Properties predicted by machine learning for known or invented materials.

Ag5CuZn4 (P4/mmm) | ML-r²SCAN | resistivity times mean free path along best axis: 8.5 ×10⁻¹⁶ Ω m²
CaPdBi2 (I4/mmm) | ML-r2SCAN+rVV10 | resistivity times mean free path along best axis: 13.3 ×10⁻¹⁶ Ω m²
ThOs2Si2 (I4/mmm) | ML-r²SCAN | resistivity times mean free path along best axis: 8.8 ×10⁻¹⁶ Ω m²
Hf3BiN2 (P63/mmc) | ML-r²SCAN | resistivity times mean free path along best axis: 10.8 ×10⁻¹⁶ Ω m²
NbVCr (Imma) | ML-r²SCAN | resistivity times mean free path along best axis: 13.4 ×10⁻¹⁶ Ω m²
Ba4Ga5 (P63/mmc) | ML-r²SCAN | resistivity times mean free path along best axis: 32.2 ×10⁻¹⁶ Ω m²
ZrRh2Pd (P4/mmm) | ML-r²SCAN | resistivity times mean free path along best axis: 7.8 ×10⁻¹⁶ Ω m²
ScSi5Au2 (Pbam) | ML-r²SCAN | resistivity times mean free path along best axis: 16.3 ×10⁻¹⁶ Ω m²
Ca3NiAl3Si2 (P-62m) | ML-r²SCAN | resistivity times mean free path along best axis: 20.9 ×10⁻¹⁶ Ω m²
CaUSi2 (Pmc21) | ML-r²SCAN | resistivity times mean free path along best axis: 30.1 ×10⁻¹⁶ Ω m²
Ba4Sr6La3Fe2Pd45 (C2/m) | ML-r²SCAN | resistivity times mean free path along best axis: 23.0 ×10⁻¹⁶ Ω m²
Ti9Mn3CuNi2As8S3 (C2/m) | ML-r²SCAN | resistivity times mean free path along best axis: 23.7 ×10⁻¹⁶ Ω m²
Hf5Sc2Ta12C12 (P-3m1) | ML-r²SCAN | resistivity times mean free path along best axis: 21.6 ×10⁻¹⁶ Ω m²
LaMn2Au10 (Fmmm) | ML-r²SCAN | resistivity times mean free path along best axis: 17.9 ×10⁻¹⁶ Ω m²
Y3Rh4P4 (Immm) | ML-r²SCAN | resistivity times mean free path along best axis: 18.1 ×10⁻¹⁶ Ω m²
LuCr2Te5S (P-3m1) | ML-r2SCAN+rVV10 | resistivity times mean free path along best axis: 25.3 ×10⁻¹⁶ Ω m²
ScRh3Si2 (P6/mmm) | ML-r²SCAN | resistivity times mean free path along best axis: 6.19 ×10⁻¹⁶ Ω m²
La2ScC6 (C2/m) | ML-r²SCAN | resistivity times mean free path along best axis: 10.7 ×10⁻¹⁶ Ω m²
NbPd5O (P4/mmm) | ML-r²SCAN | resistivity times mean free path along best axis: 17.6 ×10⁻¹⁶ Ω m²
Y14AlIn7Co2Ag7Ru7 (P21/m) | ML-r²SCAN | resistivity times mean free path along best axis: 23.5 ×10⁻¹⁶ Ω m²
NiCo3 (I4/mmm) | ML-r²SCAN | resistivity times mean free path along best axis: 6.34 ×10⁻¹⁶ Ω m²
La10Ga3NiTe4As (Cm) | ML-r²SCAN | resistivity times mean free path along best axis: 48.6 ×10⁻¹⁶ Ω m²
Ti7Nb14GeTe29Se15 (P-62m) | ML-r2SCAN+rVV10 | resistivity times mean free path along best axis: 34.0 ×10⁻¹⁶ Ω m²
Cu4Pt2Au (C2/m) | ML-r²SCAN | resistivity times mean free path along best axis: 9.9 ×10⁻¹⁶ Ω m²